Crystal	Space group	Method	Bulk modulus −V(∂P/∂V) [GPa]
HfTiO	Pmn21	ML-DFT (r2SCAN)	181
LaNiSb2	R-3m	ML-r²SCAN+rVV10	77
monoclinic F2 N3 Zr8	C2/m, monoclinic	ML-DFT (r2SCAN)	159
monoclinic B4 Ir1 Pt3	Pm, monoclinic	ML-DFT (r2SCAN)	248
tetragonal Ba2 Ca2 Cu1 Ti2	I4/mmm, tetragonal	ML-r²SCAN+rVV10	16
monoclinic Mn1 Nd2 O8 Sr2 Zn1	C2/m, monoclinic	ML-r²SCAN+U	144
rhombohedral Ag6 Ba2 Co1 Ir1	R-3m, rhombohedral	ML-DFT (r2SCAN)	62
orthorhombic Ba2 Bi2 Sr1	Cmc21, orthorhombic	ML-r²SCAN+rVV10	22
tetragonal Ga2 Ni2 Sr1	P4/nmm, tetragonal	ML-DFT (r2SCAN)	83
CsSc3(SeO4)2(OH)6	R-3m	ML-r²SCAN+U	41
tetragonal Ba4 P4 Ti1	P42/nmc, tetragonal	ML-r²SCAN+rVV10	44
tetragonal Al1 Au4 Ba2 Zn3	P-4m2, tetragonal	ML-DFT (r2SCAN)	65
tetragonal Bi7 Li1 O8 Sb1 Y7	P4/nmm, tetragonal	ML-r²SCAN+rVV10	62
monoclinic Bi1 Ga1 O5 Sr1	C2/c, monoclinic	ML-DFT (r2SCAN)	93
tetragonal C1 S2 Ti4	I4/mmm, tetragonal	ML-DFT (r2SCAN)	139
hexagonal La5 Pt3	P63/mcm, hexagonal	ML-DFT (r2SCAN)	60
rhombohedral Au1 Ba3 Ir1	R3, rhombohedral	ML-DFT (r2SCAN)	22
monoclinic Er1 Fe1 Si2 Ti1	C2/m, monoclinic	ML-DFT (r2SCAN)	117
GaAlSe3	Cm	ML-r²SCAN+rVV10	35
CsU7CrSn7Cl45	P21	ML-r²SCAN+U+rVV10	13
orthorhombic B3 Ba3 N3 Pd2 Rh1	Amm2, orthorhombic	ML-DFT (r2SCAN)	87
VRh4Pt4	I4/mmm	ML-DFT (r2SCAN)	277
monoclinic Bi1 Se3	P21/m, monoclinic	ML-r²SCAN+rVV10	21
Hf2Se3	Cc	ML-DFT (r2SCAN)	73
tetragonal Au4 In3 Mg1 Sr2	P-4m2, tetragonal	ML-DFT (r2SCAN)	62
tetragonal Ge3 Mg6 Sr2	I-42m, tetragonal	ML-DFT (r2SCAN)	42
Au5SiAs	P4/mmm	ML-DFT (r2SCAN)	120
orthorhombic C1 Hf5 In13 Ta9	Pmma, orthorhombic	ML-DFT (r2SCAN)	119
tetragonal Mg3 N4 W1	I4/mmm, tetragonal	ML-DFT (r2SCAN)	199
hexagonal Se2 Ta1 Ti1	P63/mmc, hexagonal	ML-DFT (r2SCAN)	123
cubic Ag1 Rh1 Sc2	Fm-3m, cubic	ML-DFT (r2SCAN)	117
orthorhombic Ga2 Pd1 Sc2 Zn2	Amm2, orthorhombic	ML-DFT (r2SCAN)	101